Machine-learning estimates, not calculations

formula & method & remark & work of separation [J/m2] \\
\hline
C2/m CoGe(100) on R-3c InBO3(10-14) & estimated r²SCAN+rVV10 & this method failed a lab check: work of separation & 0.92 \\
P4$_2$/mnm TaO$_2$(100)/Im-3m Cs(111) & estimated r²SCAN+rVV10 & - & 0.85 \\
KTaO$_3$(110) (cubic perovskite structure)/La(111) interface & estimated r²SCAN+rVV10 & this method failed a lab check: a work of adhesion's change between two substrates & 1.82 \\
Pca2$_1$ HfO$_2$(100)/I-42d SiO$_2$(110) & estimated r²SCAN+rVV10 & - & 2.97 \\